Formula & Space group & Case & Theory & Remark & Result \\
\hline
orthorhombic GaLiMg2Te4 & Pmn2_1, no. 31 & temperature: 300 & ML-r2SCAN+rVV10 & - & isotopically pure average lattice thermal conductivity at 300 K (r2SCAN, BTE) 5.2 W/m-K \\
amorphous Ge22P7Se71 & - & - & ML-r2SCAN+rVV10 & a learned potential made the glass & formation energy per atom -0.12 eV atom⁻¹ \\